KRbB2Cl8 (Cmc21, orthorhombic) was studied in ML-r²SCAN+rVV10, where its mean electron mass equals 0.77 m_e.